Properties predicted by machine learning:

Task: estimate the ML-r²SCAN+rVV10 with HSE06 band edges result for a hexagonal Pt2B(0001)/monoclinic ZrO2(11-1) Schottky contact (remark: this method failed a lab check).
Answer: n-type SBH 1.85 eV

Q: What does ML-r²SCAN+rVV10 with HSE06 band edges give for a tetragonal TiGa3(112)/orthorhombic YAlO3(100) Schottky contact (remark: this method failed a lab check)?
A: The n-type SBH is 2.91 eV.

Task: estimate the ML-r²SCAN+rVV10 with HSE06 band edges result for an orthorhombic Nb3B4(001)/tetragonal SnO2(110) Schottky contact (remark: this method failed a lab check).
Answer: n-type SBH -0.39 eV

Task: estimate the ML-r²SCAN+rVV10 with HSE06 band edges result for an orthorhombic CuTe(001)/zircon-type NbBO4(110) Schottky contact (remark: this method failed a lab check).
Answer: n-type SBH 0.51 eV

Q: What does ML-r²SCAN+rVV10 with HSE06 band edges give for an orthorhombic LaRh(111)/fluorite ThO2(111) Schottky contact (remark: this method failed a lab check)?
A: The n-type SBH is 1.87 eV.

Q: What does ML-r²SCAN+rVV10 with HSE06 band edges give for a TiSi2(010) [Cmcm]/cubic CdTe(110) Schottky contact (remark: this method failed a lab check)?
A: The n-type SBH is 0.21 eV.

Q: What does ML-r²SCAN+rVV10 with HSE06 band edges give for a hexagonal Dy(10-11)/rhombohedral KLaTe2(0001) Schottky contact (remark: this method failed a lab check; 4f levels left out)?
A: The n-type SBH is 0.83 eV.

Task: estimate the ML-r²SCAN+rVV10 with HSE06 band edges result for a CsCl-type SmRh(100)/cubic TiCoSb(100) Schottky contact (remark: this method failed a lab check; 4f levels left out).
Answer: n-type SBH 0.61 eV

Q: What does ML-r²SCAN+rVV10 with HSE06 band edges give for Fm-3m Rh(111) on Fm-3m Na2Se(111) (remark: this method failed a lab check)?
A: The n-type SBH is 0.51 eV.

Q: What does ML-r²SCAN+rVV10 with HSE06 band edges give for an orthorhombic TiSi(210)/hexagonal BN(0001) Schottky contact (remark: this method failed a lab check)?
A: The n-type SBH is 2.79 eV.

Task: estimate the ML-r²SCAN+rVV10 with HSE06 band edges result for an α2-Ti3Al(0001)/rhombohedral RbSmS2(10-14) Schottky contact (remark: this method failed a lab check; 4f levels left out).
Answer: n-type SBH 0.26 eV

Task: estimate the ML-r²SCAN+rVV10 with HSE06 band edges result for Pm-3m HoTl(100) on F-43m ZnS(110) (remark: this method failed a lab check; 4f levels left out).
Answer: n-type SBH 0.99 eV